Surrogate-model predictions for real and hypothetical materials (not calculations)

crystal & symmetry & functional & phonon-limited resistivity at 300 K [μΩ cm] \\
\hline
Ca$_2$Mg$_3$AgAs$_4$ & P-3m1, #164 & ML-r2SCAN & 56 \\
Ba$_3$Mo$_6$PdRh$_2$ & I4/mmm, #139 & ML-PBEsol+SOC & 71 \\
Al$_8$Sn$_5$N$_8$ & P3m1, #156 & ML-r2SCAN & 14.7 \\
Sc$_4$MoN$_5$ & R-3m, #166 & ML-r2SCAN & 62 \\